Estimated by a model fitted to DFT

- diamond, Nb on C's site next to interstitial N: ML-estimated HSE06 binding energy with the Fermi level at the valence band's top 0.48 eV
- bulk 2H-WSe2, Cl substituting for Se immediately neighbouring one F atom in place of a host Se atom: ML-predicted HSE06 (remark: shallow levels aren't counted) transition level above valence band (+1/0) 0.82 eV
- wurtzite AlN, P_N-C_i pair: estimated HSE06 binding energy of the neutral pair 0.78 eV
- quartz (SiO2) [P3221], substitutional Si on the O site as a nearest neighbour of interstitial Li: ML-estimated HSE06 (remark: shallow levels aren't counted) energy of the +3/+2 transition above the valence band top 1.58 eV